Surrogate-model predictions

## Pm-3m CoGa(111) on P-62m CaAgAs(0001)
surrogate r2SCAN+rVV10 results
remark: this method failed a lab check: work of separation
work of separation per unit area: 1.88 J m-2

## Pm-3m TaIr3(100) on I41/a BaMoO4(001)
surrogate r2SCAN+rVV10 results
remark: this method failed a lab check: work of separation
work of separation per unit area: 2.08 J m-2